Rough figures, taken from calculations and perturbed at random

A complex of a F-on-O substitution and a Sn-on-Ga substitution in monoclinic InGaZnO4 (P2/m) (atomically ordered alloy) was studied in approximate hybrid DFT (HSE06), where its association energy (positive means attraction) for (F_O-Sn_Ga)•• formed from F_O• + Sn_Ga• equals -0.39 eV. Al on Ga's site next to Ca on Ga's site in beta-Ga2O3 (C2/m) was studied in approximate hybrid DFT (HSE06), where its (0/1+) defect level above the top of the valence band equals 0.83 eV. Al diffusing interstitially in zinc-blende CdTe (q=+1) was studied in approximate hybrid DFT (HSE06), where its energy barrier for three-dimensional migration equals 0.39 eV. Within approximate hybrid DFT (HSE06), Ca on Al's site next to Zr on Al's site in alpha-Al2O3 (R-3c) is found to have a (0/1+) defect level above the top of the valence band of 0.3 eV. Within approximate hybrid DFT (HSE06), a complex of a Mg-on-In substitution and a Mg-on-In substitution in ZB InP (remark: the host may rearrange around Mg_In–Mg_In(0)) is found to have an association energy (positive means attraction) for p-type limit, EF = Ev of -0.36 eV. A complex of a Be-on-B substitution and a C-on-N substitution in h-BN (P63/mmc) was studied in approximate hybrid DFT (HSE06), where its association energy (positive means attraction) for (Be_B-C_N)• formed from Be_B× + C_N• equals 0.41 eV. An oxygen–silicon divacancy in orthorhombic Si2N2O (Cmc21) was studied in approximate hybrid DFT (HSE06), where its (1−/0) defect level above the top of the valence band equals 2.38 eV. Within approximate hybrid DFT (HSE06), B on Si's site next to interstitial C in 4H-SiC (P63mc) is found to have an association energy (positive means attraction) for n-type limit, EF = Ec of 1.14 eV. S on C's site next to interstitial C in C (Fd-3m) was studied in approximate hybrid DFT (HSE06), where its association energy (positive means attraction) for (S_C-C_i)•• formed from S_C•• + C_i× equals 1.24 eV. A complex of a C-on-N substitution and a C-on-Si substitution in β-Si3N4 was studied in approximate hybrid DFT (HSE06), where its association energy (positive means attraction) for (C_N-C_Si)′′′ formed from C_N′ + C_Si′′ equals -0.37 eV. Within approximate hybrid DFT (HSE06), a complex of a N-on-O substitution and a Si-on-Hf substitution in o-HfO2 (Pca21) is found to have an association energy (positive means attraction) for (N_O-Si_Hf)′ formed from N_O′ + Si_Hf× of 0.73 eV. Within approximate hybrid DFT (HSE06), a complex of a Cl-on-S substitution and a Se-on-S substitution in 2H-MoS2 (P63/mmc) (remark: Cl_S–Se_S(0) has its parts in two layers) is found to have an association energy (positive means attraction) for (Cl_S-Se_S)× formed from Cl_S× + Se_S× of 0.03 eV. H diffusing interstitially in hcp Ru was studied in approximate DFT (r2SCAN), where its migration barrier height along [0 0 1] equals 0.96 eV. Within approximate hybrid DFT (HSE06), a complex of substitutional Pt and an interstitial F atom in diamond cubic Si is found to have a (1−/0) defect level above the top of the valence band of 1.14 eV. Within approximate hybrid DFT (HSE06), a complex of a C-on-N substitution and a Zr-on-Al substitution in 2H-AlN is found to have a (1−/0) defect level above the top of the valence band of 5.78 eV. Se vacancy in zinc-blende ZnSe (F-43m) was studied in approximate hybrid DFT (HSE06) (remark: at or just beyond a band edge in HSE06), where its (2−/0) defect level above the top of the valence band equals 2.55 eV.